Estimates, from a fitted model

For each compound: ML-estimated band gap [eV]; ML-estimated formation enthalpy [eV/atom]
CuPO3: 3.62 -1.85
RbPbCl3 (rubidium lead trichloride): 3.19 -1.63
ScCuO1.8Al0.2: 3.05 -2.62
Zn0.78Hg0.22Se: 1.52 -0.70
GaBiSeS2: 1.48 -0.59
GeGaCu7S7: 1.51 -0.44
Ge0.41Ir0.59O2: 1.22 -1.23
TbIn4Se7: 1.30 -0.93